Surrogate-model predictions

Compound & Functional & Remark & Work of separation [J/m²] \\
\hline
Pnma iridium monosilicide (101) on top of P4/nmm barium hydride bromide (001) & ML-predicted r2SCAN+rVV10 & this method failed a lab check: work of separation & 0.39 \\
Fdd2 Y3Ge5(001) on I41/amd Sn(110) & ML-predicted r2SCAN+rVV10 & - & 1.28 \\
P63/mcm Hf5Si3(10-11) on R-3m KDyS2(10-14) & ML-predicted r2SCAN+rVV10 & this method failed a lab check: work of separation & 1.45 \\
P63/mmc molybdenum ditelluride (0001) on top of Pnnm iron diselenide (010) & ML-predicted r2SCAN+rVV10 & - & 0.34 \\
P213 RhSi(100) on Fm-3m MgS(100) & ML-predicted r2SCAN+rVV10 & this method failed a lab check: work of separation & 0.66 \\
C2/m TaTe2(20-1) on Fdd2 PdF4(100) & ML-predicted r2SCAN+rVV10 & this method failed a lab check: work of separation & 1.09 \\
P-3m1 tantalum hemicarbide (01-11) on top of Pm-3n niobium-germanium(111) & ML-predicted r2SCAN+rVV10 & - & 3.84 \\
R-3c Al2O3(0001) on Fm-3m Li2Se(111) & ML-predicted r2SCAN+rVV10 & - & 1.29 \\
F-43m AlP(110) on P4mm BaTiO3(110) & ML-predicted r2SCAN+rVV10 & - & 1.79 \\
Pnma AlO2H(100) on I4/mmm Na2HgO2(110) & ML-predicted r2SCAN+rVV10 & - & 0.55 \\
I4/mcm Nb5Ge3(211) on top of R-3m calcium cyanamide (01-12) & ML-predicted r2SCAN+rVV10 & this method failed a lab check: work of separation & 0.89 \\
P-3m1 Ni2In3(10-10) on Cmcm NiB(010) & ML-predicted r2SCAN+rVV10 & - & 2.68 \\
F-43m lithium zinc phosphide (110) on top of P4/nmm NdSF(001) & ML-predicted r2SCAN+rVV10 & - & 0.85 \\
Pm-3m VRh3(100) on top of Pm-3m HoMg(100) & ML-predicted r2SCAN+rVV10 & - & 4.31 \\
Fm-3m Co2FeAl(100) on top of Pnma ZrPtGe(100) & ML-predicted r2SCAN+rVV10 & - & 4.41 \\
Cmcm InI(010) on C2/m Ga4GeO8(20-1) & ML-predicted r2SCAN+rVV10 & - & 0.42 \\
Fm-3m MgSe(100) on I41/a BaMoO4(112) & ML-predicted r2SCAN+rVV10 & - & 0.72 \\
Fm-3m rhodium(111) on top of I4/mcm dimolybdenum boride (211) & ML-predicted r2SCAN+rVV10 & - & 5.45 \\
Pm-3m TbHg(110) on top of Pm-3m Ti3AlN(110) & ML-predicted r2SCAN+rVV10 & - & 3.1 \\
R-3m Y2C(0001) on Im-3m Li(111) & ML-predicted r2SCAN+rVV10 & - & 1.17 \\
I4/mmm titanium trialuminide (101) on top of Ibam Ti6Ge5(110) & ML-predicted r2SCAN+rVV10 & - & 3.12 \\
Fm-3m gold(110) on top of Fm-3m silver(110) & ML-predicted r2SCAN+rVV10 & - & 2.89 \\
Cmcm Pd3Te2(021) on top of Pm-3m CoGa(110) & ML-predicted r2SCAN+rVV10 & - & 2.2 \\
C2/m Nb2Se(100) on Pm-3m TiRe(110) & ML-predicted r2SCAN+rVV10 & - & 3.37 \\